Surrogate-model predictions for known or invented materials (not first-principles results):

At the ML-r²SCAN level, ScCo₂Te₃Mo₃Au₃ (Cmcm) shows a bulk modulus of 72 GPa. At the ML-r2SCAN+rVV10 level, PtMo₇S₁₆ (P1) shows an energy of formation of -0.84 eV per atom. At the ML-HSE06 + SOC level, GaAs/Al0.5625Ga0.4375P on Al0.375Ga0.625P(001) (remark: this method failed a lab check) shows an electron barrier from the first layer into the second of -0.27 eV. According to ML-r2SCAN+rVV10, Ag₂HgSnSe₂S₂ (P3m1) (remark: without LO-TO splitting) has a top optical phonon of 315 cm⁻¹. At the ML-r²SCAN level, BaIr₂Ga₉(0001) (P6/mmm) shows a surface energy of 1.01 J/m². At the ML-GGA-PBEsol level, La6ZrNbN8 (Pmm2) shows a resistivity at 300 K of 59 μΩ cm. At the ML-r²SCAN level, InPt₆Al (P4/mmm) shows a bulk modulus of 232 GPa. At the ML-r2SCAN+rVV10 level, Fm-3m Pt(111) on P63/mmc BaAgSb(0001) (remark: this method failed a lab check) shows a work of separation of 1.36 J/m².